Surrogate-model predictions

orthorhombic IrSi(101)/tetragonal ZrAl3(001) interface by ML-r2SCAN+rVV10 -> work of separation 3.2 J/m²
Fm-3m NdTe(100) on Fd-3m MgCu2(100) by ML-r2SCAN+rVV10 -> work of separation 1.4 J/m²
tetragonal LaCuOS(001)/tetragonal PdS(001) interface by ML-r2SCAN+rVV10 -> work of separation 1.5 J/m²
rhombohedral NaYS2(0001)/cubic KZnF3(100) interface by ML-r2SCAN+rVV10 -> work of separation 0.8 J/m²
B2 TbZn(100)/ζ-Fe2N-type W2C(010) interface by ML-r2SCAN+rVV10 -> work of separation 4.2 J/m²
cubic HfN(100)/hexagonal SrAgP(10-14) interface by ML-r2SCAN+rVV10 (remark: this method failed a lab check: work of separation) -> work of separation 1.2 J/m²
Pm-3m RbAu(100) on Pnma SrZrO3(101) by ML-r2SCAN+rVV10 -> work of separation 0.8 J/m²
I-4 Zr3Te(110) on P63/mmc Ru(10-10) by ML-r2SCAN+rVV10 -> work of separation 5.2 J/m²
monoclinic Sr2Ru3O10(10-1)/tetragonal TaAs(001) interface by ML-r2SCAN+rVV10 -> work of separation 5.5 J/m²
monoclinic TiO(201)/tetragonal TiGa3(001) interface by ML-r2SCAN+rVV10 -> work of separation 2.5 J/m²
P212121 ZnO2H2(001) on P-3m1 MgI2(0001) by ML-r2SCAN+rVV10 -> work of separation 0.2 J/m²
monoclinic TaSb2(001)/tetragonal Y2BiO2(103) interface by ML-r2SCAN+rVV10 -> work of separation 1.6 J/m²
cubic FeCo(110)/rhombohedral CuGaO2(01-12) interface by ML-r2SCAN+rVV10 (remark: this method failed a lab check: work of separation) -> work of separation 1.8 J/m²
tetragonal V3B2(100)/monoclinic AlGa3N4(010) [wurtzite (11-20)] interface by ML-r2SCAN+rVV10 (remark: this method failed a lab check: work of separation) -> work of separation 3.1 J/m²
hexagonal La(0001)/rhombohedral SmSI(0001) interface by ML-r2SCAN+rVV10 (remark: this method failed a lab check: work of separation) -> work of separation 0.9 J/m²
face-centered cubic Al(110)/Cu3Au-type HfIr3(111) interface by ML-r2SCAN+rVV10 -> work of separation 4.4 J/m²
cubic CsPbF3(100)/B1 CdO(100) interface by ML-r2SCAN+rVV10 -> work of separation 0.6 J/m²
cubic SrF2(111)/cubic HfO2(110) interface by ML-r2SCAN+rVV10 -> work of separation 1.3 J/m²
cubic AcH2(110)/zinc-blende BN(110) interface by ML-r2SCAN+rVV10 (remark: this method failed a lab check: work of separation) -> work of separation 1.1 J/m²
CsCl-type TiTc(100)/monoclinic HfSe3(001) interface by ML-r2SCAN+rVV10 (remark: this method failed a lab check: work of separation) -> work of separation 2.2 J/m²
hexagonal Hf(10-10)/rhombohedral NiTiO3(10-11) interface by ML-r2SCAN+rVV10 (remark: this method failed a lab check: work of separation) -> work of separation 2.6 J/m²
cubic GeTe(100)/kesterite-type Cu2ZnGeTe4(001) interface by ML-r2SCAN+rVV10 -> work of separation 0.8 J/m²
tetragonal SrGa4(112)/body-centered cubic K(110) interface by ML-r2SCAN+rVV10 -> work of separation 0.8 J/m²
L12 TmIn3(110)/cubic LaNi2(111) interface by ML-r2SCAN+rVV10 -> work of separation 2.5 J/m²
zinc-blende BN(100)/cubic MgS(100) interface by ML-r2SCAN+rVV10 -> work of separation 2.1 J/m²
cubic InSb(110)/orthorhombic LaGaO3(100) interface by ML-r2SCAN+rVV10 -> work of separation 0.7 J/m²
tetragonal Mo5Ge3(101)/tetragonal MoO2(101) interface by ML-r2SCAN+rVV10 -> work of separation 2.8 J/m²
body-centered cubic Li(110)/orthorhombic YAlO3(110) interface by ML-r2SCAN+rVV10 (remark: this method failed a lab check: work of separation) -> work of separation 1.5 J/m²
Pnma Ru4Si3(001) on I-42m Zr3GeO8(101) by ML-r2SCAN+rVV10 (remark: this method failed a lab check: work of separation) -> work of separation 1.9 J/m²
rutile-type IrO2(100)/hexagonal TiB2(10-11) interface by ML-r2SCAN+rVV10 -> work of separation 3.6 J/m²
hexagonal Ti(0001)/NaCl-type InTe(100) interface by ML-r2SCAN+rVV10 -> work of separation 2.4 J/m²
zircon-type TaBO4(110)/monoclinic CaGa4O7(100) interface by ML-r2SCAN+rVV10 -> work of separation 1.8 J/m²